## InZrSi2 (#123)
ML-r²SCAN results
largest principal value of ω_p: 6.60 eV

## Au39Pt8FeCr2Al2Mn (#10)
ML-r²SCAN results
ε_2 at 2 eV excluding the intraband (Drude) term: 14.9

## Cu3Cd3P4 (#187)
ML-r2SCAN+rVV10 results
total density of states (TDOS) at E_F: 0.265 per eV per atom

## MnEu2Te2O7 (#113)
ML-r2SCAN+U results
zero-point vibrational energy (ZPVE): 52.0 meV/atom

## Zn2Mg6Ca (#123)
ML-r²SCAN results
ε_2 at 1 eV excluding the intraband (Drude) term: 32.9

## Cd2ZnTeO6 (R3)
ML-r2SCAN shifted to the HSE06 gap results
threshold energy for direct absorption of 10 per micrometer: 4.27 eV

## cubic Mg2Si(110)/monoclinic AlNbO4(001) heterojunction
ML-r2SCAN+rVV10 with HSE06 band edges results
electron barrier from AlNbO4 into Mg2Si: -0.17 eV

## NaSi (#14)
ML-r2SCAN+SOC results
spin-splitting energy ΔE (CB): 0.0 meV